Estimates from a network trained on simulations

## TlCu2F5 (space group P21/c)
ML-r²SCAN shifted to the HSE06 gap results
n(0): 1.71

## TiAgS2O9F (space group No. 12)
ML-r²SCAN+U shifted to the HSE06 gap results
n(0): 1.95

## RbZnI3 (space group Cmc21)
ML-r²SCAN+rVV10 shifted to the HSE06 gap results
n(0): 1.92

## Cd3MnSe4 (space group P-43m)
ML-r²SCAN shifted to the HSE06 gap+SOC results
n(0): 2.45

## C14H12CuCl4O4 (space group No. 15)
ML-r²SCAN+rVV10 shifted to the HSE06 gap results
n(0): 1.72

## Fr3RbTl2F6 (space group No. 12)
ML-r²SCAN shifted to the HSE06 gap results
n(0): 1.69

## Rb3TlNb2O8 (space group No. 122)
ML-r²SCAN shifted to the HSE06 gap results
n(0): 1.79

## B4AsP3O16 (space group No. 82)
ML-r²SCAN+rVV10 shifted to the HSE06 gap results
n(0): 1.66

## SrZnNiBiF9 (space group P-4n2)
ML-r²SCAN+U shifted to the HSE06 gap results
n(0): 1.61

## Cs2MgFeH6 (space group No. 2)
ML-r²SCAN shifted to the HSE06 gap results
n(0): 1.82

## K2PHCl6 (space group P1)
ML-r²SCAN+rVV10 shifted to the HSE06 gap results
n(0): 1.75

## K2TeO(As2O7) (space group Cmcm)
ML-r²SCAN+U shifted to the HSE06 gap results
n(0): 1.73

## ordered BiSeI0.5Br0.5 (space group No. 156)
ML-r²SCAN+rVV10 shifted to the HSE06 gap results
n(0): 3.01

## WV2Se4 (space group Fdd2)
ML-r²SCAN shifted to the HSE06 gap results
n(0): 4.21

## BaAg(WO4)2 (space group No. 12)
ML-r²SCAN shifted to the HSE06 gap results
n(0): 2.23

## Tl2US3 (space group P21/m)
ML-r²SCAN+rVV10 shifted to the HSE06 gap results
n(0): 2.57

## AgSc(SeO4)2 (space group No. 12)
ML-r²SCAN shifted to the HSE06 gap results
n(0): 1.77

## C6H9AsO6 (arsenic(III) acetate) (space group No. 161)
ML-r²SCAN shifted to the HSE06 gap results
n(0): 1.62

## Mg2CdSb2 (space group No. 5)
ML-r²SCAN+rVV10 shifted to the HSE06 gap results
n(0): 3.53

## YH5FO4PMo (space group No. 19)
ML-r²SCAN+rVV10 shifted to the HSE06 gap results
n(0): 1.82

## Tl2CdCaBr6 (space group R3)
ML-r²SCAN+rVV10 shifted to the HSE06 gap results
n(0): 2.00

## FrSr2Cr2F11 (space group No. 139)
ML-r²SCAN+U shifted to the HSE06 gap results
n(0): 1.490

## SiPF7 (space group No. 1)
ML-r²SCAN+rVV10 shifted to the HSE06 gap results
n(0): 1.410

## La2Zr2O7 (space group Fd-3m)
ML-r²SCAN shifted to the HSE06 gap results
n(0): 2.03

## Cs2Nb3O5Cl7 (space group C2/c)
ML-r²SCAN shifted to the HSE06 gap results
n(0): 1.93

## NaHg2TbS4 (space group No. 121)
ML-r²SCAN shifted to the HSE06 gap results
n(0): 2.45

## C9H15NS3 (space group No. 4)
ML-r²SCAN+rVV10 shifted to the HSE06 gap results
n(0): 1.80

## C32H34U2O2S2 (space group No. 2)
ML-r²SCAN+rVV10 shifted to the HSE06 gap results
n(0): 1.90

## B10H13NO5 (space group No. 2)
ML-r²SCAN+rVV10 shifted to the HSE06 gap results
n(0): 1.65

## SiF4 (silicon(IV) fluoride) (space group No. 60)
ML-r²SCAN shifted to the HSE06 gap results
n(0): 1.370

## Li4MgMo3O12 (space group No. 1)
ML-r²SCAN+U shifted to the HSE06 gap results
n(0): 1.89

## Fr2Be2ZnS4 (space group No. 18)
ML-r²SCAN shifted to the HSE06 gap results
n(0): 2.08